Neural-network predictions for possibly hypothetical materials (not simulated directly):

Crystal; Space group; Functional; Remark; Band gap E_g including spin-orbit coupling (r2SCAN) [eV]
MnSbS2Cl; Pnma; ML-r2SCAN + spin-orbit coupling; -; 1.77
CaSrRb2Sb2; Pmc21; ML-r2SCAN + spin-orbit coupling; -; 1.50
MgAg2N2Te6; C2/c; ML-r2SCAN + spin-orbit coupling; -; 0.24
ordered SiTe0.25S0.75; P-1; ML-r2SCAN + spin-orbit coupling; -; 0.47
C22H22O4; P-1; ML-r2SCAN + spin-orbit coupling; -; 2.77
Ba5GeSb2; C2/m; ML-r2SCAN + spin-orbit coupling; -; 0.32
LiBaH3; Cmc21; ML-r2SCAN + spin-orbit coupling; -; 2.95
Hg2P3Br; P1; ML-r2SCAN + spin-orbit coupling; -; 1.17
ordered InCl0.5Br0.5; P21/m; ML-r2SCAN + spin-orbit coupling; -; 0.90
SnTePbSeBr12; P1; ML-r2SCAN + spin-orbit coupling; -; 1.46
La9Cr3SnHg2S22; P312; ML-r2SCAN + spin-orbit coupling; -; 1.31
LiPa3O8; I4/mmm; ML-r2SCAN + spin-orbit coupling; -; 2.82
C12H12ClBiS; P-1; ML-r2SCAN + spin-orbit coupling; -; 2.52
Ca2BaB12O21; Pm; ML-r2SCAN + spin-orbit coupling; -; 6.08
NbSr3LiO6; R-3c; ML-r2SCAN + spin-orbit coupling; -; 3.89
ScPbLiF8; I-4; ML-r2SCAN + spin-orbit coupling; -; 3.84
LiGeBO4; I-4; ML-r2SCAN + spin-orbit coupling; -; 5.60
K2SI4; I4/mmm; ML-r2SCAN + spin-orbit coupling; -; 1.64
Cs3InI6O18; P21212; ML-r2SCAN + spin-orbit coupling; -; 3.41
C8H8HoNO9; P-1; ML-r2SCAN + spin-orbit coupling; 4f levels left out; 3.00
WZrSO8; P3m1; ML-r2SCAN + spin-orbit coupling; -; 3.66
Li2Cd3Si3O10; C2/c; ML-r2SCAN + spin-orbit coupling; -; 3.30
TaTlH2F8; P-1; ML-r2SCAN + spin-orbit coupling; -; 5.05
K2RbSbBr4; P-1; ML-r2SCAN + spin-orbit coupling; -; 2.19
AgLi4CsF6; P-4; ML-r2SCAN + spin-orbit coupling; -; 3.67
AgCs6Br5; C2/m; ML-r2SCAN + spin-orbit coupling; -; 2.95
Mg4Te3S; R3m; ML-r2SCAN + spin-orbit coupling; -; 2.12
Cd4Mg4CaSrS10; P21/m; ML-r2SCAN + spin-orbit coupling; -; 2.29
ScEu2Rb3O6; C2/m; ML-r2SCAN + spin-orbit coupling; -; 0.52
Rb5IBr4; C2/m; ML-r2SCAN + spin-orbit coupling; -; 4.21
InAlB2O6; R-3; ML-r2SCAN + spin-orbit coupling; -; 4.83
C17H11PO; P-1; ML-r2SCAN + spin-orbit coupling; -; 3.09